Estimated by a model fitted to DFT

fcc Pd (111)/orthorhombic Pd3B (001) by estimated r²SCAN+rVV10 → work of separation 3.32 J/m²
Fd-3m HfMo2(111) on Pm-3m SrTiO3(100) by estimated r²SCAN+rVV10 (remark: this method failed a lab check: work of separation) → work of separation 2.68 J/m²